The numbers that follow are not calculations or measurements: all are machine-learned estimates of what the specified method would give. Some random noise has been added.

Within the estimated r2SCAN approximation, the relaxed separation work (lower of the values for leaving the impurity on the film or on the substrate) for the In(101)/RhSi(110) (FeSi structure) interface after the addition of 1.3e15 atoms/cm² of O (remark: not checked against measurements) takes the value about 2.1 J/m².
The estimated r2SCAN functional places the solute segregation energy (energy with the dopant at its preferred interface site less that with it in the semiconductor) for the O_i defect at an interface site in the ScSi (CrB type)/SiGe(001) stack (remark: an idealized interface) at about -2.4 eV.
Within estimated r2SCAN, the energy of segregation (dopant at the optimal interface site minus dopant in the semiconductor) for a single Cr interstitial at the plane of contact between TaB2 and Si(111) (remark: an idealized interface) comes to -2.0 eV.
Density functional theory with estimated r2SCAN puts the relaxed separation energy per unit area for an overlayer of Sn(100) on PtSi(210) (MnP structure) with 1.3e15 H atoms per square centimetre at the buried interface (remark: not checked against measurements) at about 0.4 J/m².
